Surrogate-model predictions

Crystal	Functional	Remark	Ideal work of separation (W_sep) [J m⁻²]
film of Pnma Co2Si(001) on Fm-3m HfN(100)	surrogate r2SCAN+rVV10	-	2.98
film of P42/mnm IrO2(100) on R-3m B6As(10-11)	surrogate r2SCAN+rVV10	this method failed a lab check: work of separation	4.29